A fitted model's guesses for known or invented materials (not calculations):

compound & symmetry & system & method & remark & result \\
\hline
Y-Rh-Ga compound Y4RhGa & No. 15 & (10-1) slab & ML-r²SCAN & - & workfunction 3.06 eV \\
Si3GeC5 & No. 160 & vacant carbon site (VC), in the growth that favours it most & ML-r2SCAN with HSE06 band edges & further charges may be stable & defect formation energy at mid-gap 2.79 eV \\
monolayer SnS on In(001) & - & - & ML-r2SCAN+rVV10 with HSE06 band edges & this method failed a lab check & electron injection barrier 0.81 eV \\
AgNbO2F2 & No. 14 & at 300 K & ML-r²SCAN & - & lattice thermal conductivity without isotope scattering 1.18 W m⁻¹ K⁻¹ \\
rhombohedral Ge4As2Te7(0001)/orthorhombic NaMgF3(010) heterojunction & - & - & ML-r2SCAN+rVV10 with HSE06 band edges & - & E_v(Ge4As2Te7) - E_v(NaMgF3) 5.05 eV \\
InAs(100)–LaPd5 interface & - & - & ML-r2SCAN with HSE06 band edges & this method failed a lab check & electron injection barrier -0.46 eV \\
vanadium boride (V3B) & No. 82 & neutral vacant vanadium site (Va_V), V-rich & ML-r²SCAN & - & formation enthalpy 3.29 eV \\
Ca2MgAsN & P21/m & at 300 K & ML-r²SCAN & - & lattice thermal conductivity without isotope scattering 4.4 W m⁻¹ K⁻¹ \\
Nb0.7Ti0.3O2.35 on top of Ge & - & - & ML-r2SCAN with hybrid band edges & a learned potential made the glass; this method failed a lab check & conduction band offset (Nb0.7Ti0.3O2.35 minus Ge) 1.06 eV \\
a-Ti0.53La0.42Al0.05O1.765 & - & - & ML-r2SCAN+rVV10 & a learned potential made the glass & material density 5.07 g/cm^3 \\
LiTl2(HHfO4)(HfO4) & P-1 & - & ML-HSE & - & ε_inf 4.34 \\
sodium manganese oxide (Na4MnO4) & No. 8 & - & ML-HSE & - & predicted energy gap 2.40 eV \\